compound	space group	functional	density [g/cm³]
Ag2Ir3Rh8	P2/m	ML-r2SCAN	14
HoSmSnTe4	P-1	ML-r2SCAN	6.4
Ba2Br6CrY	R3m	ML-r2SCAN+rVV10	4.6
NdSm2Tb5	Pbam	ML-r2SCAN	8.1